Within ML-DFT-r2SCAN, ordered Hf0.75Ti0.25Pt (P3m1) is found to have a shear elastic modulus of 55 GPa.
Within ML-DFT-r2SCAN, aluminum containing dissolved carbon at 500 kelvin is found to have a free energy of grain boundary segregation of -0.49 eV.
trigonal BaZnO2(01-12) covered by orthorhombic LaFeO3(100) was studied in ML-r²SCAN+rVV10 (remark: this method failed a lab check), where its work of separation equals 2.00 J m⁻².
a Mo2B/GaSb(001) Schottky junction was studied in ML-DFT-r2SCAN, where its specific interfacial energy equals 1.54 J m⁻².
Within ML-DFT-r2SCAN, TiHfN2 (P4/m) is found to have a free-carrier plasma frequency of 6.27 eV.
Te vacancy in BaCu2SnTeS3 (Cm) (in the growth that favours it most) was studied in ML-r²SCAN+rVV10 with HSE06 band edges (remark: further charges may be stable), where its midgap formation energy equals 1.05 eV.
a VP4/α-Ga2O3(0001) Schottky junction was studied in ML-r²SCAN with HSE06 band edges (remark: this method failed a lab check), where its n-type Schottky barrier height equals 1.39 eV.
CsSeO2F (Pnma) was studied in ML-DFT-r2SCAN, where its high-frequency dielectric constant ε_∞ (r2SCAN) equals 2.54.
C20H25NO4 (P1) was studied in ML-DD-r²SCANH with spin-orbit coupling, where its predicted energy gap equals 6.40 eV.
Within ML-DFT-r2SCAN, a MoAl5/SiGe(001) Schottky junction is found to have a specific interfacial energy of 1.14 J m⁻².
Within ML-DFT-r2SCAN, La4PbSb2 (I-42d) is found to have a shear elastic modulus of 26.9 GPa.
Within ML-r²SCAN+U, Ni1 O4 Pt3 S4 Sr1 (C2221) is found to have a shear elastic modulus of 32.2 GPa.
C4H8Cl2NpO3 (C2/c) was studied in ML-r²SCAN+rVV10, where its hole effective mass m_h* equals 15.8 m_0.
Within ML-RPBE, a (111)-oriented surface of Al1 Ba2 Nb1 O6 (Fm-3m) is found to have a ΔE_OH* (RPBE) of 0.58 eV.
H9 K2 Mn1 (P-62m) was studied in ML-DFT-r2SCAN, where its hole effective mass m_h* equals 9.3 m_0.
Within ML-DFT-HSE06, a (211)-oriented surface of Mg1 O6 Pb2 W1 (Pa-3) (from the bulk band edges) is found to have an ionization energy of 7.16 eV.
A (11-23)-oriented surface of Cr1 Mn6 P4 (P-6m2) was studied in ML-DFT-r2SCAN, where its surface energy σ equals 1.35 J m⁻².
Within ML-DFT-r2SCAN, InCu2AgPd4 (P4/mmm) is found to have a free-carrier plasma frequency of 5.86 eV.
Cr3 O8 Sr2 (P63mc) was studied in ML-DFT-HSE06, where its predicted energy gap equals 2.08 eV.
SiCH2Cl3 (P21/c) was studied in ML-r²SCAN+rVV10, where its E_form equals -0.82 eV/atom.
H2 Y1 (I4/mmm) was studied in ML-DFT-r2SCAN, where its predicted energy gap equals 0.00 eV.
Within ML-r²SCAN with HSE06 band edges, a Gd3Si5/β-Ga2O3(100) Schottky junction (remark: this method failed a lab check; 4f levels left out) is found to have an n-type Schottky barrier height of 0.08 eV.
Within ML-r²SCAN+rVV10 with HSE06 band edges, a cubic Ag3PO4(110)/SAs2(100) [Pa-3] junction is found to have a hole barrier from Ag3PO4 into SAs2 of -0.73 eV.
Within ML-r²SCAN+rVV10 with HSE06 band edges, the ML ZrS3/In(101) interface (remark: this method failed a lab check) is found to have an n-type Schottky barrier height of 0.04 eV.